Estimates, from a fitted model

Columns: ML-estimated Debye temperature θ_D [kelvins]; ML-estimated shear modulus [GPa]; ML-estimated atomic volume [Å³/atom]
Ni₆Mo₆S 440 100 13.00
Na3P2Se3S2 200 11 24.4
YPPt₃ 230 61 16.98
ErRhZn (space group P6̄2m, no. 189) 230 32 18.38
Cu₀.₁₇Pd₀.₈₃Te₂ 210 25 24.0
TbSi₂Mo₂C (space group P4/mmm, no. 123) 420 90 15.36
Y₃Sb₇ (space group Cmcm, no. 63) 230 31 27.2
SrZn₂Cd₃As₄ 240 29 23.1
Cd₂SnSe₄ (space group Pnma, no. 62) 180 15 28.0
Co₀.₅₁Re₀.₄₉Ge 310 80 13.94
LiBiSiSe₄ 200 15 25.1
CrAgPtSe₂ 190 28 18.88
Pb₂Os₂O₇ 320 68 13.27
La₀.₅₄Y₀.₄₆FeAsO 330 46 16.82
Zn₂Si 410 51 17.36
MgSnSi (space group P4/nmm, no. 129) 300 25 22.7